We used a machine-learned model to estimate what the named method would give for every value below; these are not calculations or measurements. Some random noise has been added.

ML-estimated r2SCAN+rVV10 work of adhesion (energy per area to part the interface into relaxed surfaces, leaving the impurity where the energy is lower) for Nb(110) deposited over 6.9e14 N atoms per square centimetre on Nb2O5(111) (B-type pentoxide structure) (remark: this method failed a lab check: a work of adhesion's change between two substrates): 1.6 J/m².
With exchange and correlation described by ML-estimated HSE06, the defect binding energy (pair and separate parts all uncharged, positive means bound) for TiO2 (I41/amd) with Si on the Ti sublattice sitting right next to S substituting for O is about 1.21 eV.
Next is S occupying one Se site immediately neighbouring a single Mo interstitial in zinc-blende ZnSe, where ML-estimated HSE06 puts the pair stabilization energy (energy saved by combining two neutral defects into a neutral complex) at 0.6 eV.
In ML-estimated HSE06, the binding energy (drop in energy from two distant neutral defects to one neutral pair) associated with a complex of the H-on-S substitution and an added Zn atom on top of the layer at nearest-neighbour separation in monolayer WS2 is about 1.5 eV.
